Estimated by a model fitted to DFT

Crystal & Method & Remark & Work of separation [J m-2] \\
\hline
tetragonal AgYTe$_2$(001) covered by monoclinic LaNbO$_4$(110) & ML-estimated r2SCAN+rVV10 & - & 0.57 \\
Pmn21 WTe2(001) on C2/m ZnV2O6(001) & ML-estimated r2SCAN+rVV10 & this method failed a lab check: work of separation & 0.21 \\
tetragonal ZnSb$_2$O$_6$(100) covered by monoclinic ZnWO$_4$(010) & ML-estimated r2SCAN+rVV10 & - & 0.76 \\
P-3m1 ZrTe2(0001) on F-43m BeS(110) & ML-estimated r2SCAN+rVV10 & this method failed a lab check: work of separation & 0.25 \\
Pm-3m K3OI(110) on Fd-3m Gd2Ti2O7(110) & ML-estimated r2SCAN+rVV10 & - & 0.57 \\
monoclinic V$_2$O$_5$(001) covered by cubic TbTe(100) & ML-estimated r2SCAN+rVV10 & this method failed a lab check: work of separation & 2.12 \\
cubic CaSe(100) covered by cubic LiGa(100) & ML-estimated r2SCAN+rVV10 & this method failed a lab check: work of separation & 0.88 \\
CuAu(101) in contact with orthorhombic perovskite-structured CaZrO$_3$(001) & ML-estimated r2SCAN+rVV10 & this method failed a lab check: a work of adhesion's change between two substrates & 1.02 \\